Estimates, from a fitted model

Columns: ML-estimated band gap [electron volts]; ML-estimated average atomic volume [Å³]; ML-estimated bulk modulus K [GPa]; ML-estimated thermal conductivity k [W/mK]; ML-estimated melting point [kelvins]
Zn0.08Ga0.95Sb0.92Te0.05 0.78 28 56 9 953
K3P5O14 7.3 14.6 30.3 1.8 898
CsCuZrTe2.9O0.1 0.41 31 28.3 0.64 1258
GdFe0.9Ni0.1O3 2.2 11.5 183 4.3 1995
chromium nitride CrN2 1.0 7.9 332 56 1895
SrSb2O3(PO4)2 4.1 13.2 66 2.9 1473
YbSb1.4Bi0.6S4 1.0 24 43.5 0.75 1160
Ba3La0.8Pr0.2Nb3O12 4.1 14.6 108 1.0 1778
rubidium copper titanium selenide RbCu3TiSe4 1.7 24 34.1 1.1 1192
ZnO0.47S0.53 3.0 15.8 101 9 1769
lutetium praseodymium vanadium oxide Lu0.13Pr0.87VO4 3.3 14.4 113 5.8 1958
P2Ga (#14) 1.2 19.4 65 8.0 1178
Rb2B2PNO5 5.9 14.6 39.0 1.7 1044
Hg2CdGe2Se7 (#113) 1.6 26 37.8 0.59 919
Er2SiS5 2.7 21 69 1.7 1617
Mn0.94Ge0.82Bi0.8888Sb1.1312Te5 0.32 30 35.8 0.8 853